Estimates, from a fitted model

# ML-estimated thermal expansion coefficient α [10⁻⁶/K]; ML-estimated highest phonon frequency ω_max [cm⁻¹]; ML-estimated Debye temperature [K]; ML-estimated thermal conductivity [W/(m K)]; ML-estimated enthalpy of formation ΔH_f [eV/atom]
Nb2B4O11: 12, 1354, 535, 6.3, -2.72
Pt0.75Pd0.25: 9, 204, 249, 60, -0.01
Pb$_{14.25}$Ni$_{0.75}$TiO$_{17}$: 16, 612, 189, 1.19, -1.35
GdLu3BH3O9: 8, 2138, 379, 1.78, -2.99
Ca$_{2}$O$_{6}$TeZn: 11, 748, 475, 2.60, -2.37
Sb$_{0.6}$Er$_{0.4}$I$_{3}$: 28, 185, 109, 0.413, -0.76
FeCoPSe3: 13, 420, 278, 2.52, -0.39
HfCo$_{0.1}$Ni$_{0.9}$Sn: 10, 238, 346, 5.6, -0.65
CMgTi$_{2}$: 9, 617, 556, 32.7, -0.54
Ga$_{4}$Ge$_{3}$O$_{12}$: 4.3, 947, 465, 7.2, -2.11
K2La4Ti2O11: 11, 781, 397, 1.99, -3.38
Ir0.74Os0.26 (P63/mmc): 5.7, 192, 423, 102, -0.03
SrMg2Sb2S2O12: 12, 1123, 361, 1.72, -2.18
Mn2Cd2O7: 7.8, 778, 403, 3.16, -1.50
Sn3AgTmHo2Li2: 15, 305, 259, 14.5, -0.69
MgS$_{4}$W: 13, 476, 241, 2.60, -0.86